A fitted model's guesses for real and hypothetical materials (not calculations)

Q: What does ML-r2SCAN meta-GGA give for a neutral O vacancy in Mo3TeO12 (P1) (O-rich)?
A: The E_form is 1.4 eV.

Q: What does ML-r2SCAN+rVV10 give for the neutral V(S) defect in Ge4Te3S (R3m) (S-rich)?
A: The E_form is 1.9 eV.

Q: What does ML-r2SCAN meta-GGA give for a neutral Ga vacancy in BaGeGa2Se6 (P1) (Ga-rich)?
A: The E_form is 3.4 eV.

Task: estimate the ML-r2SCAN meta-GGA result for the neutral V(Y) defect in Y2Os3BeSi4 (P-4m2) (Y-rich).
Answer: E_form 4.8 eV

Q: What does ML-r2SCAN meta-GGA give for the neutral V(O) defect in Y2Zn4ThO4S5 (I-4m2) (O-rich)?
A: The E_form is 7.0 eV.

Q: What does ML-r2SCAN meta-GGA give for a neutral La vacancy in LaSe (Fm-3m) (La-rich)?
A: The E_form is 1.9 eV.

Task: estimate the ML-r2SCAN meta-GGA result for the neutral V(B) defect in dicalcium diborate (Pnma) (B-rich).
Answer: E_form 8.9 eV

Q: What does ML-r2SCAN meta-GGA give for the neutral V(Zn) defect in Li2ZnSnS4 (I-42m) (Zn-rich)?
A: The E_form is 4.4 eV.

Q: What does ML-r2SCAN meta-GGA give for the neutral V(Se) defect in ZnInAsSe (R3m) (Se-rich)?
A: The E_form is 3.3 eV.

Q: What does ML-r2SCAN meta-GGA give for the neutral V(In) defect in ScAu2In (Fm-3m) (In-rich)?
A: The E_form is 1.3 eV.

Q: What does ML-r2SCAN meta-GGA give for a neutral Ni vacancy in Ni4Ga3Mn (Im-3m) (Ni-rich)?
A: The E_form is 0.4 eV.

Task: estimate the ML-r2SCAN meta-GGA result for the neutral V(O) defect in silver indium oxide (R-3m) (O-rich).
Answer: E_form 3.5 eV